Surrogate-model predictions

1. wurtzite BeO (P63mc), interstitial H next to interstitial N: estimated HSE06 complex binding energy (positive = bound) for Hᵢ⁻¹ + Nᵢ⁻¹ ⇌ (Hᵢ-Nᵢ)⁻² 0.79 eV
2. wurtzite AlN (P63mc), Fe on Al's site next to a vacancy of N: estimated HSE06 (remark: shallow levels aren't counted) E(+1/0) - E_VBM 2.17 eV
3. Cu2O (Pn-3m), Si on Cu's site next to a vacancy of O: ML-estimated HSE06 complex binding energy (positive = bound) for Si_Cu⁺¹ + Va_O⁰ ⇌ (Si_Cu-Va_O)⁺¹ -0.07 eV
4. alpha-quartz SiO2 (P3221), Be on Si's site next to N on O's site: ML-predicted HSE06 complex binding energy (positive = bound) for Be_Si⁰ + N_O⁺¹ ⇌ (Be_Si-N_O)⁺¹ 3.59 eV
5. β-Ga2O3 (C2/m), As on O's site next to Li on Ga's site: surrogate HSE06 complex binding energy (positive = bound) for As_O⁺³ + Li_Ga⁰ ⇌ (As_O-Li_Ga)⁺³ 5.55 eV
6. 4H-carborundum, N hopping between interstitial positions, charge state +1: ML-HSE06 migration barrier 2.26 eV
7. beta-trisilicon tetranitride, substitutional Sr on the Si site next to substitutional C on the N site: estimated HSE06 complex binding energy (positive = bound) for C_N⁺¹ + Sr_Si⁺¹ ⇌ (C_N-Sr_Si)⁺² 2.12 eV
8. bulk 2H-tungsten(IV) sulfide, Cl hopping between interstitial positions, charge state +1: estimated HSE06 migration barrier 0.9 eV
9. gallium mononitride (GaN), substitutional W on the Ga site next to substitutional S on the N site: estimated HSE06 (remark: shallow levels aren't counted) E(+3/+2) - E_VBM 1.05 eV
10. indium monophosphide (InP), substitutional Ga on the P site next to substitutional F on the P site: estimated HSE06 (remark: shallow levels aren't counted) E(+2/+1) - E_VBM 0.33 eV
11. monoclinic ZrO2 (P21/c), vacancy of O next to a vacancy of Zr: ML-predicted HSE06 complex binding energy (positive = bound) for Va_O⁺² + Va_Zr⁻¹ ⇌ (Va_O-Va_Zr)⁺¹ 1.83 eV
12. alpha-aluminum(III) oxide (R-3c, no. 167), substitutional Ge on the Al site next to substitutional Fe on the Al site: ML-HSE06 complex binding energy (positive = bound) for neutral defects 2.32 eV